## amorphous Fe73Ta7Y10Zn10
ML-DFT-r2SCAN results
remark: a learned potential made the glass
E_form: 0.1 eV per atom

## Sr14Ca43P12Ru4Rh7 [P31m]
ML-DFT-r2SCAN results
estimated band gap: 0.0 eV

## Sb2HOF7 [P2/c, monoclinic]
ML-r2SCAN+rVV10 results
formation enthalpy: -2.3 eV per atom

## Mo2Se3S [P3m1, trigonal], hydrogen in an interstitial position
ML-DFT-HSE06 results
remark: further charges may be stable
(+1/0) charge transition level above the VBM: 1.1 eV

## Zr5CeC4N2 [P2_1/m, monoclinic]
ML-DFT-r2SCAN results
Drude plasma frequency: 3.2 eV

## Ga3Ti(110) slab [I4/mmm, tetragonal]
ML-DFT-r2SCAN results
H adsorption energy (r2SCAN): -0.2 eV

## Zn3CdS4 [P-43m, cubic], fluorine replacing sulfur, in the growth limit that most favours this defect
ML-r2SCAN with HSE06 band edges results
remark: further charges may be stable
defect formation energy at mid-gap: 0.8 eV

## monolayer WSi2N4 on TiC(100)
ML-r2SCAN+rVV10 results
work of separation without relaxation: 0.4 J m-2

## PuNBr [P4/nmm, tetragonal]
ML-r2SCAN+rVV10 results
effective mass of a hole (m*h): 4 mₑ

## Mo4Ni2N [Fd-3m], neutral N vacancy, N-rich
ML-DFT-r2SCAN results
formation energy E_f: 2.4 eV

## WN contact on ZnO (10-10)
ML-r2SCAN with HSE06 band edges results
remark: this method failed a lab check
n-SBH: 0.0 eV

## silicon ditelluride (SiTe2) [P2_1/c, monoclinic], arsenic replacing silicon, in the growth limit that most favours this defect
ML-r2SCAN with HSE06 band edges results
remark: further charges may be stable
defect formation energy at mid-gap: 0.8 eV

## Pt4SnGe4 [I4/m, tetragonal]
ML-DFT-r2SCAN results
elastic shear modulus: 36 GPa

## K2UZrO6 [Fm-3m], (221) surface
ML-DFT-r2SCAN results
IP: 5.1 eV

## GaN/Y0.6Ti0.4O1.7 interface
ML-r2SCAN with hybrid band edges results
remark: a learned potential made the glass; this method failed a lab check
conduction band offset (Y0.6Ti0.4O1.7 minus GaN): 1.2 eV

## Ca2SnO4 (010) [Pbam] with a Mg (10-11) [P6_3/mmc] overlayer
ML-r2SCAN+rVV10 results
remark: this method failed a lab check
W_sep: 2.5 J m-2

## Fe9Tl3Th6La2 [Pmm2, orthorhombic]
ML-DFT-r2SCAN results
elastic shear modulus: 27 GPa

## La [P63/mmc], dilute Sr solute
ML-DFT-r2SCAN results
enthalpy of solution from the pure element: 0.4 eV

## CaGeN2 (110) [I-42d] with a BeSe (110) [F-43m] overlayer
ML-r2SCAN+rVV10 results
remark: this method failed a lab check
W_sep: 1.1 J m-2

## Co2YbGe2 [I4/mmm, tetragonal]
ML-DFT-r2SCAN results
Drude plasma frequency: 3.1 eV

## Rb2GeCl5F [I4mm]
ML-DFT-r2SCAN results
effective mass of a hole (m*h): 1.8 mₑ

## AlZr4C2S [P-6m2, hexagonal]
ML-DFT-r2SCAN results
elastic shear modulus: 109 GPa

## monolayer PtS2 supported on Ru (10-11)
ML-r2SCAN+rVV10 with HSE06 band edges results
remark: this method failed a lab check
n-SBH: 1.4 eV

## Bi2Sn2O7 [C2/m], (001) surface, from the bulk band edges
ML-DFT-r2SCAN results
IP: 5.1 eV

## CuBe3Li4Sr2Sb5 [P222_1, orthorhombic]
ML-DFT-r2SCAN results
effective mass of a hole (m*h): 0.27 mₑ

## Ta7Nb [I4/mmm], Nb and Ta on each other's sites, charge: 0
ML-DFT-r2SCAN results
site-exchange energy for two neighboring atoms: -0.1 eV

## YCCl [C2/m, monoclinic]
ML-PBEsol+SOC results
resistivity ρ at 300 K: 47 micro-ohm cm

## PtCoLaSi2 [I-4m2, tetragonal]
ML-DFT-HSE06 results
estimated band gap: 0.0 eV

## Mo3WV2 [Cmmm, orthorhombic]
ML-DFT-r2SCAN results
bulk modulus K: 258 GPa

## Hf2CsN3(0001) slab [R-3m, rhombohedral], from the bulk band edges
ML-DFT-r2SCAN results
IP: 1.7 eV

## TiGeNOF9 [P2_13, cubic]
ML-DFT-r2SCAN results
r2SCAN electronic dielectric constant: 2.2

## AlZnV6(312) slab [P4/mmm, tetragonal]
ML-DFT-r2SCAN results
vacuum work function: 4.0 eV